Approximate values from a learned model (not calculations):

Formula & Space group & Functional & Remark & Result \\
\hline
Ba$_{2}$Dy$_{14}$In$_{7}$Ag$_{14}$Au & P4/mbm & ML-r2SCAN+rVV10 & - & formation energy -0.5 eV per atom \\
Dy$_{3}$Li$_{4}$ & I4/mmm & ML-r2SCAN meta-GGA & - & formation energy 0.0 eV per atom \\
ZrIr$_{3}$ deposited on InAlP$_{2}$(001) & - & ML-r2SCAN with HSE06 band edges & this method failed a lab check & electron barrier 1.0 eV \\
P21/c Ba2TiO4(001) on F-43m GaN(110) & - & ML-r2SCAN+rVV10 with HSE06 band edges & - & valence offset (film less substrate) -1.0 eV \\